# Predictions of a model fitted to DFT for real and hypothetical materials (not first-principles results)

| Formula | Symmetry | Case | Functional | Remark | Result |
|---|---|---|---|---|---|
| tetragonal CoCuS2 | I-42d | neutral V_S, S-rich | ML-DFT-r2SCAN | - | ΔE_f 2.77 eV |
| CoNb4S4 | C2/m | - | ML-DFT-r2SCAN | - | estimated E_g 0.00 eV |
| Ag–As–Sb–Se glass (20 at.% Ag, 27 at.% As, 7 at.% Sb and 46 at.% Se) | - | - | ML-r2SCAN with HSE06's shift | a learned potential made the glass; this method failed a lab check | estimated Tauc gap 0.92 eV |
| Rh2S3(010) (Pbcn)/GaN(100) (F-43m) heterostructure | - | - | ML-r2SCAN+rVV10 with HSE06 band edges | - | valence band offset E_v(film) − E_v(substrate) 1.58 eV |
| Ba3Lu deposited on Al2O3 | - | - | ML-DFT-r2SCAN | a learned potential made the glass | W_sep (unrelaxed) 2.71 J/m^2 |
| monoclinic Ag2MgGeO4 | P2/m | (010) slab, from the bulk band edges | ML-DFT-r2SCAN | - | ionization energy 5.11 eV |
| rhombohedral RaCa(CO3)2 | R-3 | (0001) slab, from the bulk band edges | ML-DFT-HSE06 | - | ionization energy 6.06 eV |
| orthorhombic Bi2Mo2O9 | Pbcn | (010) slab, from the bulk band edges | ML-DFT-r2SCAN | - | ionization energy 7.74 eV |